These calculated values have been blurred a little, so none is exact

monoclinic HfO2, first-neighbour pair formed by a single C atom replacing O and Y at a site normally held by Hf | approximate HSE06 | ε(-2/-3) above the valence band maximum: 3.99 eV
4H-SiC, nearest-neighbor pair of a vacant Si site and a F atom occupying a C site | approximate HSE06 | -2/-3 thermodynamic level below the CBM: 0.17 eV